Estimated by a model fitted to DFT

surrogate HSE06 predicts that the Be-on-Ti substitution immediately neighbouring the B_Sr substitutional defect in tetragonal SrTiO3 (remark: shallow levels aren't counted) has a charge transition level (-1/-3) below the conduction band minimum of 0.13 eV.